Calculated results with some random noise added

Task: estimate the approximate HSE06 result for the Ca_Y–Al_Y pair in cubic Y2O3 (remark: the host may rearrange around Al_Y–Ca_Y(+1)).
Answer: complex binding energy (isolated defects minus complex) for Al_Y²⁺ + Ca_Y⁻ -> (Al_Y–Ca_Y)⁺ 0.94 eV